Estimated by a model fitted to DFT

Q: What does surrogate HSE06 hybrid DFT give for a complex of Ti incorporated on the Ga sublattice and C incorporated on the Ga sublattice in alpha-GaN?
A: The binding energy of the complex (energy cost of separating the pair) for neutral pair from neutral constituents is 0.64 eV.